ML-r2SCAN+rVV10 predicts that Cs3Sc2Nb3O12 (P4/mbm, tetragonal) has a shear modulus μ of 53 GPa.
ML-r2SCAN+rVV10 predicts that Na2Dy2SnBi4S11 (Pnma) has a shear modulus μ of 25.8 GPa.